Estimates for ideal, clean interfaces

Within ML-predicted r²SCAN+rVV10, Te2O5(001) (P2_1)/LaGaO3(110) (Pnma) is found to have a work of separation of 1.59 J/m².